compound  space group  method  best-axis ρλ [×10⁻¹⁶ Ω m²]
Pd2LuSi  Pnma, No. 62  ML-r2SCAN  20.5
Ag2RhY8  C2/m, No. 12  ML-r2SCAN  28.7